Machine-learning estimates, not calculations

Co2FeAl (111) with a VIr3 (111) overlayer; ML-predicted r2SCAN+rVV10; work of separation: 4.62 J/m²
As2Se3 (010) with a Ni (100) overlayer; ML-predicted r2SCAN+rVV10 (remark: this method failed a lab check: work of separation); work of separation: 2.04 J/m²
cubic ZrO2 (110) with a NiAl (110) overlayer; ML-predicted r2SCAN+rVV10 (remark: this method failed a lab check: work of separation); work of separation: 1.52 J/m²
Co2AlSi2 (0001) with a Ta2AlC (0001) overlayer; ML-predicted r2SCAN+rVV10; work of separation: 4.76 J/m²
GaSb (110) with a cubic C (111) overlayer; ML-predicted r2SCAN+rVV10; work of separation: 2.61 J/m²
ScSe (100) with a HfTe5 (010) overlayer; ML-predicted r2SCAN+rVV10; work of separation: 0.57 J/m²
PtSb (10-10) with a Co2Al9 (101) overlayer; ML-predicted r2SCAN+rVV10; work of separation: 2.05 J/m²
Pd2Ge (10-10) with a TbZn (110) overlayer; ML-predicted r2SCAN+rVV10; work of separation: 3.04 J/m²
Mg2V2O7 (001) with a NaTmS2 (0001) overlayer; ML-predicted r2SCAN+rVV10; work of separation: 0.57 J/m²
Al (100) with a Ti2N (111) overlayer; ML-predicted r2SCAN+rVV10; work of separation: 3.4 J/m²
CaSe (100) with a TiB (001) overlayer; ML-predicted r2SCAN+rVV10 (remark: this method failed a lab check: work of separation); work of separation: 1.41 J/m²
BaMoO4 (101) with a Hf (0001) overlayer; ML-predicted r2SCAN+rVV10 (remark: this method failed a lab check: work of separation); work of separation: 1.92 J/m²
tetragonal ZrO2 (001) with a NaTmS2 (10-14) overlayer; ML-predicted r2SCAN+rVV10; work of separation: 0.85 J/m²
Fm-3m Au(100) on Fd-3m Ti2C(110); ML-predicted r2SCAN+rVV10; work of separation: 4.76 J/m²
HoN (100) with a BAs (111)B overlayer; ML-predicted r2SCAN+rVV10; work of separation: 1.9 J/m²
Pb2ZrTiO6 (100) [perovskite (110)] with a V3Sb (100) overlayer; ML-predicted r2SCAN+rVV10 (remark: this method failed a lab check: work of separation); work of separation: 2.47 J/m²